Rough figures, taken from calculations and perturbed at random

- monoclinic HfO2 (space group P21/c), complex of C on the O sublattice and Mg at a site normally held by Hf at nearest-neighbour separation: approximate HSE06 charge-conserving binding energy for C_O(0) + Mg_Hf(-2) → C_O–Mg_Hf(-2) 0.18 eV